## La2Mg3N4 in No. 164
ML-DFT-r2SCAN results
Debye temperature of the mean phonon frequency: 575 K

## BiRhSn2 in No. 63
ML-DFT-r2SCAN results
reflectance (650 nm): 58.5 %

## La3Co2Cd2N3 in No. 139
ML-DFT-r2SCAN results
bulk over shear modulus: 2.03

## MgMnNbCdCl10 in No. 15
ML-r²SCAN+U+rVV10 shifted to the HSE06 gap results
birefringence at long wavelengths: 0.091